Output of a DFT surrogate.

ML-r²SCAN run on calcium cobalt silicide Ca2CoSi in R3m finished: mean linear thermal expansion at 300 K = 14.6 ppm/K
ML-r²SCAN run on Nb3Rh/AlGaAs2 (110) finished: interface energy = 0.76 J/m²
ML-HSE run on C17H18N2O in P21 finished: static dielectric constant = 3.69
ML-r²SCAN run on nickel copper indium nitride Ni6CuInN2 in Fmmm, (311) facet finished: surface energy = 1.50 J/m2